ML-r²SCAN with HSE06 band edges gives the RhSb/Ge(110) contact (remark: this method failed a lab check) a barrier height Φ_Bn of 0.64 eV. ML-r²SCAN with HSE06 band edges predicts that the TiNiGa/AlN(10-10) contact (remark: this method failed a lab check) has a barrier height Φ_Bn of 2.59 eV. ML-r²SCAN with HSE06 band edges predicts that ZrSi on diamond(001) (remark: this method failed a lab check) has a barrier height Φ_Bn of 3.98 eV. ML-r²SCAN with HSE06 band edges gives the Ca5Ge3/GaN(10-10) contact (remark: this method failed a lab check) a barrier height Φ_Bn of 1.09 eV.